| formula | symmetry | theory | remark | top zone-centre optical mode [cm-1] |
|---|---|---|---|---|
| CaNiSi2O6 | C2/c | ML-r²SCAN+U | without LO-TO splitting | 1042 |
| Zn2Ti3O8 | P31c | ML-r2SCAN meta-GGA | without LO-TO splitting | 755 |
| Na2Zr2B2TeO10 | P21/c | ML-r2SCAN meta-GGA | without LO-TO splitting | 1360 |
| MgCrO2 | R-3m | ML-PBEsol+U | without LO-TO splitting | 575 |
| Ba2GdF7 | P21/c | ML-r²SCAN+rVV10 | without LO-TO splitting | 429 |
| Rb2NaPaS4 | R-3 | ML-r²SCAN+rVV10 | without LO-TO splitting | 327 |
| BaCoGe | P4/nmm | ML-r2SCAN meta-GGA | without LO-TO splitting | 253 |
| MgAl3Cu5O8 | Ama2 | ML-r2SCAN meta-GGA | without LO-TO splitting | 852 |
| Fe2As3S | Pm | ML-r2SCAN meta-GGA | without LO-TO splitting | 385 |
| ordered Rb0.5Na0.5O2 | P-1 | ML-r²SCANh | without LO-TO splitting | 1154 |
| CrIrSe2O8 | C2 | ML-r²SCAN+U | without LO-TO splitting | 849 |
| Ba3Ra9Ca8O20 | R-3m | ML-r2SCAN meta-GGA | without LO-TO splitting | 527 |